Neural-network predictions for real and hypothetical materials (not first-principles results)

Compound  Theory  Remark  Metal gate effective work function [eV]
Ga3Al electrode on a-ZrO2  ML-DFT-r2SCAN  a learned potential made the glass; this method failed a lab check  3.81
OsPt electrode on a-Al2O3  ML-DFT-r2SCAN  a learned potential made the glass; this method failed a lab check  5.09
largely disordered Ni3Zr electrode on a-ZrO2  ML-DFT-r2SCAN  a learned potential made the glass; this method failed a lab check  3.81
crystalline Hf3ScN4 electrode on a-SiO2  ML-DFT-r2SCAN  a learned potential made the glass; this method failed a lab check  4.34